Output of a DFT surrogate for known or invented materials:

Task: estimate the ML-r²SCAN result for TiPdPtGa (space group F-43m, cubic).
Answer: r2SCAN plasma frequency 4.26 eV

Q: What does ML-r2SCAN+rVV10 give for amorphous La19.4Zr17.2O63.4 (remark: a learned potential made the glass)?
A: The Young's modulus is 101 GPa.

Task: estimate the ML-r2SCAN+rVV10 result for Ca6BiS5 (space group C2/m).
Answer: estimated E_gap 0.00 eV

Q: What does ML-r2SCAN+rVV10 give for amorphous Ba24.2Zr19.8O40.3N15.7 (remark: a learned potential made the glass)?
A: The per-atom formation energy is -2.77 eV atom⁻¹.

Q: What does ML-GW (G0W0@r2SCAN) give for NaCd2AlS4 (space group I-42m)?
A: The estimated E_gap is 3.62 eV.

Q: What does ML-HSE give for Rb2Zn3S4 (space group Ibam)?
A: The optical dielectric constant is 4.12.

Task: estimate the ML-r²SCAN result for a SnGa/a-Al2O3 gate stack (remark: a learned potential made the glass).
Answer: work of adhesion Wad for rigid separation 0.54 J m⁻²

Task: estimate the ML-r²SCAN result for Pd5Si (space group Pnma, orthorhombic).
Answer: bulk elastic modulus 177 GPa